Machine-learning estimates, not calculations

- tetragonal GeO₂(100) covered by GeS(001): surrogate r2SCAN+rVV10 interfacial work of separation 0.42 J/m^2
- Zr₂Ni(101) covered by Nb(100): surrogate r2SCAN+rVV10 interfacial work of separation 3.85 J/m^2
- Zr₂N₂S(0001) covered by Fe(110): surrogate r2SCAN+rVV10 (remark: this method failed a lab check: work of separation) interfacial work of separation 3.05 J/m^2
- Na₃AgO₂(110) covered by VB₂(101̄2): surrogate r2SCAN+rVV10 (remark: this method failed a lab check: work of separation) interfacial work of separation 2.36 J/m^2
- BaS(100) covered by TbNiSb(100): surrogate r2SCAN+rVV10 interfacial work of separation 1.26 J/m^2
- Pnma BeAl2O4(101) on Pnma NaMgF3(010): surrogate r2SCAN+rVV10 interfacial work of separation 1.94 J/m^2
- Ca₃Ti₂O₇(110) covered by YbSi₂(101̄1): surrogate r2SCAN+rVV10 (remark: this method failed a lab check: work of separation) interfacial work of separation 1.06 J/m^2
- P63/mmc PdTe(10-10) on Fddd Ag2SeO4(011): surrogate r2SCAN+rVV10 (remark: this method failed a lab check: work of separation) interfacial work of separation 0.7 J/m^2
- hexagonal Co(0001) covered by RuO₂(110): surrogate r2SCAN+rVV10 interfacial work of separation 2.47 J/m^2
- W(110) in contact with Ta-terminated TaN(0001) (ε-TaN structure): surrogate r2SCAN+rVV10 (remark: this method has passed no lab check, and failed one on pairs that react) interfacial work of separation 6.33 J/m^2
- Fm-3m NiO(100) on Imma Zn2SnO4(010) [spinel (110)]: surrogate r2SCAN+rVV10 interfacial work of separation 1.64 J/m^2
- NiAl(110) in contact with Ta₂O₅(100) (B-type pentoxide structure): surrogate r2SCAN+rVV10 (remark: this method failed a lab check: a work of adhesion's change between two substrates) interfacial work of separation 0.84 J/m^2
- cubic C(100) covered by Pt₂B(0001): surrogate r2SCAN+rVV10 (remark: this method failed a lab check: work of separation) interfacial work of separation 3.87 J/m^2
- P63/mmc La(0001) on Im-3m Ta(100): surrogate r2SCAN+rVV10 interfacial work of separation 2.76 J/m^2
- monoclinic HfO₂(111̄) covered by VTc(100): surrogate r2SCAN+rVV10 (remark: this method failed a lab check: work of separation) interfacial work of separation 2.77 J/m^2
- ScB₁₂(100) covered by Ir(100): surrogate r2SCAN+rVV10 interfacial work of separation 5.54 J/m^2